Learned estimates of DFT results for known or invented materials.

cubic SrO(100)/tetragonal Bi₂OS₂(001) interface | ML-r²SCAN+rVV10 with HSE06 band edges | valence offset (film less substrate) -0.42 eV
rhombohedral AlF₃(011̄2)/orthorhombic AlGaN₂(010) [wurtzite (10-10)] interface | ML-r²SCAN+rVV10 with HSE06 band edges | valence offset (film less substrate) -4.70 eV
P21/m Zn3Mo2O9(001) on R-3m KErTe2(0001) | ML-r²SCAN+rVV10 with HSE06 band edges (remark: 4f levels left out) | valence offset (film less substrate) -3.49 eV
cubic ScPtSb(110)/cubic Gd₂O₃(110) interface | ML-r²SCAN+rVV10 with HSE06 band edges (remark: 4f levels left out) | valence offset (film less substrate) 3.77 eV
orthorhombic AlInN₂(100) [wurtzite (11-20)]/orthorhombic SrGd₂O₄(100) interface, fit 2 | ML-r²SCAN+rVV10 with HSE06 band edges (remark: 4f levels left out) | valence offset (film less substrate) 0.97 eV
tetragonal AgGaSe₂(101)/cubic GaAs(100) interface, fit 2 | ML-r²SCAN+rVV10 with HSE06 band edges | valence offset (film less substrate) -0.65 eV
trigonal CaO₂H₂(0001)/orthorhombic FeAs₂(101) interface | ML-r²SCAN+rVV10 with HSE06 band edges | valence offset (film less substrate) -1.94 eV
C2/m CuNbO3(110) on I-43d Bi4Si3O12(110) | ML-r²SCAN+rVV10 with HSE06 band edges | valence offset (film less substrate) 1.40 eV
monoclinic In₂Ge₂O₇(010)/tetragonal SnO₂(100) interface | ML-r²SCAN+rVV10 with HSE06 band edges | valence offset (film less substrate) 0.45 eV
tetragonal BaWO₄(001)/orthorhombic CuSbS₂(001) interface | ML-r²SCAN+rVV10 with HSE06 band edges | valence offset (film less substrate) -2.72 eV
cubic InAs(110)/tetragonal CaTiO₃(100) interface, fit 2 | ML-r²SCAN+rVV10 with HSE06 band edges | valence offset (film less substrate) 2.57 eV
cubic Li₂S(110)/cubic SiGe(110) interface | ML-r²SCAN+rVV10 with HSE06 band edges | valence offset (film less substrate) -3.05 eV
cubic NaI(100)/tetragonal La₂O₂Te(101) interface | ML-r²SCAN+rVV10 with HSE06 band edges | valence offset (film less substrate) -1.66 eV
hexagonal K₃Bi(0001)/tetragonal NbBO₄(110) interface | ML-r²SCAN+rVV10 with HSE06 band edges | valence offset (film less substrate) 3.95 eV
cubic NaCl(100)/hexagonal MgMoN₂(101̄0) interface | ML-r²SCAN+rVV10 with HSE06 band edges | valence offset (film less substrate) -5.06 eV
tetragonal Ga₂AsP(001) [zincblende (100)]/tetragonal Sr₃Ti₂O₇(001) interface | ML-r²SCAN+rVV10 with HSE06 band edges | valence offset (film less substrate) 2.94 eV
rhombohedral Sb₂Te₃(0001)/rhombohedral Al₂O₃(112̄3) interface, fit 2 | ML-r²SCAN+rVV10 with HSE06 band edges | valence offset (film less substrate) 2.26 eV
hexagonal ZnS(101̄0) [4H polytype]/orthorhombic SrIn₂O₄(001) interface | ML-r²SCAN+rVV10 with HSE06 band edges | valence offset (film less substrate) 1.16 eV
orthorhombic Mg₂SiO₄(010)/tetragonal CdZnTe₂(100) [zincblende (110)] interface | ML-r²SCAN+rVV10 with HSE06 band edges | valence offset (film less substrate) -2.99 eV
orthorhombic SrGd₂O₄(001)/cubic GaSb(110) interface | ML-r²SCAN+rVV10 with HSE06 band edges (remark: 4f levels left out) | valence offset (film less substrate) -2.90 eV
F-43m NbFeSb(110) on Fd-3m Ge(110), fit 3 | ML-r²SCAN+rVV10 with HSE06 band edges | valence offset (film less substrate) -0.49 eV
P42/mnm MgF2(101) on Pna21 ZnSiN2(100) | ML-r²SCAN+rVV10 with HSE06 band edges | valence offset (film less substrate) -3.82 eV
rhombohedral GaGeTe(0001)/rhombohedral BaTiF₆(011̄2) interface | ML-r²SCAN+rVV10 with HSE06 band edges | valence offset (film less substrate) 5.56 eV
cubic ThO₂(110)/rhombohedral RbLaS₂(0001) interface | ML-r²SCAN+rVV10 with HSE06 band edges | valence offset (film less substrate) -1.99 eV
cubic SrTe(100)/tetragonal BaTiO₃(110) interface | ML-r²SCAN+rVV10 with HSE06 band edges | valence offset (film less substrate) 2.65 eV
trigonal BaMg₂P₂(0001)/monoclinic Ca₃V₂O₈(100) interface | ML-r²SCAN+rVV10 with HSE06 band edges | valence offset (film less substrate) 3.65 eV
tetragonal Rb₂CaH₄(001)/hexagonal CdS(101̄0) interface | ML-r²SCAN+rVV10 with HSE06 band edges | valence offset (film less substrate) -0.83 eV
hexagonal InN(0001)A/orthorhombic Rb₂PtS₂(011) interface | ML-r²SCAN+rVV10 with HSE06 band edges | valence offset (film less substrate) -0.04 eV
tetragonal ZnF₂(100)/orthorhombic GdScO₃(001) interface | ML-r²SCAN+rVV10 with HSE06 band edges (remark: 4f levels left out) | valence offset (film less substrate) -1.82 eV
cubic NaF(100)/rhombohedral Sr₃P₂O₈(0001) interface | ML-r²SCAN+rVV10 with HSE06 band edges | valence offset (film less substrate) -2.48 eV
cubic NiO(100)/orthorhombic PdSe₂(001) interface | ML-r²SCAN+rVV10 with HSE06 band edges | valence offset (film less substrate) -0.94 eV
cubic SrO(100)/monoclinic Bi₂Se₃O₁₀(110) interface | ML-r²SCAN+rVV10 with HSE06 band edges | valence offset (film less substrate) 1.65 eV